Surrogate-model predictions

rhombohedral LaAlO3 (R-3c, No. 167), nearest-neighbor Si_Al–Sn_La pair by estimated hybrid DFT (HSE06) (remark: shallow levels aren't counted) => (0/+2) thermodynamic transition level above the valence band edge 3.75 eV
wurtzite GaN (P63mc), Fe on Ga's site next to Mn on Ga's site by surrogate hybrid DFT (HSE06) (remark: shallow levels aren't counted) => (−1/0) thermodynamic transition level above the valence band edge 1.59 eV
theta-Al2O3 (C2/m, No. 12), nearest-neighbor C_Al–W_Al pair by ML-hybrid DFT (HSE06) (remark: shallow levels aren't counted) => (+2/+3) thermodynamic transition level above the valence band edge 2.44 eV
4H-SiC (P63mc), Cl on Si's site next to interstitial N by ML-predicted hybrid DFT (HSE06) (remark: shallow levels aren't counted) => (+1/+2) thermodynamic transition level above the valence band edge 1.12 eV
ordered Hf0.5Zr0.5O2 (Pc, No. 7), nearest-neighbor Sc_Hf–W_Hf pair, ordered alloy by surrogate hybrid DFT (HSE06) (remark: shallow levels aren't counted) => (−1/0) thermodynamic transition level above the valence band edge 3.66 eV
diamond cubic Si (Fd-3m), interstitial Mn next to interstitial vanadium (V, which isn't a vacancy) by ML-hybrid DFT (HSE06) (remark: shallow levels aren't counted) => (0/+1) thermodynamic transition level above the valence band edge 0.79 eV
C (Fd-3m), interstitial Cl next to interstitial N by ML-estimated hybrid DFT (HSE06) (remark: shallow levels aren't counted) => (−1/0) thermodynamic transition level above the valence band edge 4.75 eV
monoclinic HfO2 (P2_1/c, No. 14), nearest-neighbor As_O–W_Hf pair by ML-estimated hybrid DFT (HSE06) (remark: shallow levels aren't counted) => (−2/−1) thermodynamic transition level above the valence band edge 4.97 eV